Output of a DFT surrogate for real and hypothetical materials:

## MgMoF5 [P2_1/c, No. 14]
ML-r2SCAN+U results
effective hole mass: 15.3 m_0

## Ca3MgCr8O28 [C2/m, No. 12]
ML-r2SCAN results
effective hole mass: 11.3 m_0

## Rb2MnO3 [C2/c, No. 15]
ML-r2SCAN+U results
effective hole mass: 8.8 m_0

## PbLa4Cu6S10 [P-1, No. 2]
ML-r2SCAN results
effective hole mass: 1.76 m_0

## Ag2ZnCl4 [Pmn21]
ML-r2SCAN+rVV10 results
effective hole mass: 2.42 m_0

## NaY(CN2)2 [Pmmm, No. 47]
ML-r2SCAN results
effective hole mass: 1.57 m_0

## As3P2H5Se10 [P21]
ML-r2SCAN+rVV10 results
effective hole mass: 2.47 m_0

## BaGeIrO6 [P-31c]
ML-r2SCAN results
effective hole mass: 3.8 m_0

## Th3HfO8 [P2_1/c, No. 14]
ML-r2SCAN results
effective hole mass: 2.47 m_0

## Cu2PSe3 [P3_1, No. 144]
ML-r2SCAN+rVV10 results
effective hole mass: 1.16 m_0

## CsKMgF4 [I4mm]
ML-r2SCAN results
effective hole mass: 5.1 m_0

## NaTlBeF4 [P2_1/m, No. 11]
ML-r2SCAN+rVV10 results
effective hole mass: 2.05 m_0

## VMo3O4(MnO4)3 [P-1, No. 2]
ML-r2SCAN+U results
effective hole mass: 6.2 m_0

## Pb4Sc3BiO14 [Fd-3m, No. 227]
ML-r2SCAN results
effective hole mass: 2.15 m_0

## NaTl3Cl6 [P2_1/c, No. 14]
ML-r2SCAN+rVV10 results
effective hole mass: 2.51 m_0

## Ca2AlGeP [P2_1/m, No. 11]
ML-r2SCAN results
effective hole mass: 0.262 m_0

## NaSrHfAgP2O9 [P-1]
ML-r2SCAN+U results
effective hole mass: 8.4 m_0

## GePH4Cl3 [R3m, No. 160]
ML-HSE06 with spin-orbit coupling where it matters, averaged at 300 K, over all directions results
HSE06 mean hole effective mass mh*: 0.38 m_0

## beryllium phosphate (Be3(PO4)2) [R3, No. 146]
ML-r2SCAN results
effective hole mass: 5.8 m_0

## SnSbF5 [Pbcm, No. 57]
ML-r2SCAN+rVV10 results
effective hole mass: 3.09 m_0

## MnBe2NiP4O14 [C2, No. 5]
ML-r2SCAN+U results
effective hole mass: 19.0 m_0

## Cs2SBr6 [I4/m, No. 87]
ML-r2SCAN+rVV10 results
effective hole mass: 1.85 m_0

## Sr3CaF8 [I4/mmm, No. 139]
ML-r2SCAN results
effective hole mass: 4.2 m_0

## Rb3LiW2O8 [P-3m1, No. 164]
ML-r2SCAN results
effective hole mass: 7.6 m_0